| Crystal | Symmetry | Case | Theory | Remark | Result |
|---|---|---|---|---|---|
| Ba2Bi2O7 | Imma | Br on O's site | ML-r²SCAN with HSE06 band edges | further charges may be stable | (+1/0) CTL above the VBM 1.40 eV |
| amorphous Zr0.62W0.38O0.907N0.982 | - | - | ML-r²SCAN+rVV10 | a learned potential made the glass | mass density ρm 6.66 g cm⁻³ |
| BaSr2Y6O12 | P-6 | - | ML-DD-r²SCANH | - | predicted electronic band gap 5.72 eV |
| Tl8HgO4 | C2/m | - | ML-r²SCAN | - | bulk modulus B0 18.3 GPa |
| AlAs4GaGeHg | Pc | Hg antisite on the As site (Hg_As) | ML-r²SCAN with HSE06 band edges | further charges may be stable | (0/-1) CTL above the VBM 0.67 eV |
| BaCaMg2Nb2N6 | Pmmn | - | ML-r²SCAN | - | predicted electronic band gap 1.52 eV |
| rubidium plutonium scandium sulfide (Rb3Pu3ScS8) | Pnc2 | (102) surface | ML-r²SCAN | - | E_surf 0.46 J m⁻² |
| Ti2N/In2AsP(110) Schottky contact | - | - | ML-r²SCAN | - | interfacial energy σ 0.74 J m⁻² |